ML-r2SCAN meta-GGA gives TiGeS3O [No. 9] a largest piezoelectric shear constant d of 15.8 pC/N. ML-r2SCAN+U and HSE06 predicts that Nd3AlO6 [No. 36] has a largest piezoelectric shear constant d of 6.2 pC/N. ML-r2SCAN meta-GGA gives Zn2ZrO4 [No. 95] a largest piezoelectric shear constant d of 0.58 pC/N. ML-r2SCAN+U and HSE06 predicts that MgNiGeO4 [P4122] has a largest piezoelectric shear constant d of 0.166 pC/N. ML-r2SCAN meta-GGA predicts that CsMg2AgAsPO8 [No. 8] has a largest piezoelectric shear constant d of 11.6 pC/N. ML-r2SCAN and HSE06 gives Eu2SnS4 [P21] a largest piezoelectric shear constant d of 15.5 pC/N. ML-r2SCAN+rVV10 and r2SCAN predicts that Sr4SnTe5 [No. 21] has a largest piezoelectric shear constant d of 9.0 pC/N. ML-r2SCAN+rVV10 and r2SCAN gives CuGaSSe [No. 9] a largest piezoelectric shear constant d of 1.39 pC/N. ML-r2SCAN and HSE06 gives CuAs3O9 [No. 9] a largest piezoelectric shear constant d of 3.18 pC/N. ML-r2SCAN+U and HSE06 gives Cr3Nb2WO12 [No. 109] a largest piezoelectric shear constant d of 6.7 pC/N. ML-r2SCAN+rVV10 and r2SCAN predicts that Li2BeGeTe4 [No. 19] has a largest piezoelectric shear constant d of 4.8 pC/N. ML-r2SCAN+rVV10 and r2SCAN predicts that KAlTeSe [No. 24] has a largest piezoelectric shear constant d of 22.1 pC/N. ML-r2SCAN meta-GGA gives Ag2HgGeSeS3 [No. 8] a largest piezoelectric shear constant d of 27.1 pC/N. ML-r2SCAN meta-GGA gives ScZrAsO6 [No. 102] a largest piezoelectric shear constant d of 5.7 pC/N. ML-r2SCAN meta-GGA gives SrMgAl4O8 [No. 44] a largest piezoelectric shear constant d of 13.7 pC/N. ML-r2SCAN+U and HSE06 predicts that Y3Ga3Ir2Se8O4 [No. 1] has a largest piezoelectric shear constant d of 11.7 pC/N. ML-r2SCAN+rVV10 and r2SCAN predicts that Cs24Na16As10Se5 [No. 146] has a largest piezoelectric shear constant d of 8.5 pC/N. ML-r2SCAN+rVV10 and r2SCAN gives AgCd2GaSe2S2 [Cm] a largest piezoelectric shear constant d of 18.0 pC/N. ML-r2SCAN meta-GGA predicts that SiBPN4 [R3] has a largest piezoelectric shear constant d of 1.66 pC/N. ML-PBEsol+U gives Ca6Ru3O14 [No. 143] a largest piezoelectric shear constant d of 31.7 pC/N. ML-r2SCAN meta-GGA predicts that Sm3WO6(BO3) [No. 173] has a largest piezoelectric shear constant d of 7.9 pC/N. ML-r2SCAN meta-GGA predicts that HgBe3Se4 [No. 215] has a largest piezoelectric shear constant d of 4.1 pC/N. ML-r2SCAN meta-GGA gives BWSbO6 [C2] a largest piezoelectric shear constant d of 42 pC/N. ML-r2SCAN+rVV10 and r2SCAN gives CuIn5Se4S4 [No. 111] a largest piezoelectric shear constant d of 13.1 pC/N. ML-r2SCAN meta-GGA predicts that lithium iodate [No. 160] has a largest piezoelectric shear constant d of 56 pC/N. ML-r2SCAN+rVV10 and r2SCAN predicts that ordered BaSe1.5S0.5 [No. 1] has a largest piezoelectric shear constant d of 5.1 pC/N. ML-r2SCAN+rVV10 and r2SCAN predicts that Hf3Ni3Sb4 [No. 220] has a largest piezoelectric shear constant d of 20.2 pC/N. ML-r2SCAN+rVV10 and r2SCAN gives BaHg2Se3 [No. 9] a largest piezoelectric shear constant d of 30.5 pC/N. ML-r2SCAN+U and HSE06 gives Sr3TlNbO7 [I4mm] a largest piezoelectric shear constant d of 21.7 pC/N. ML-r2SCAN meta-GGA predicts that HfNbONS2 [P21] has a largest piezoelectric shear constant d of 10.6 pC/N. ML-r2SCAN+U and HSE06 predicts that SrMn2SnO6 [No. 146] has a largest piezoelectric shear constant d of 8.3 pC/N. ML-r2SCAN+U and HSE06 predicts that K2Sn4Mn2Co4O15 [No. 44] has a largest piezoelectric shear constant d of 5.8 pC/N.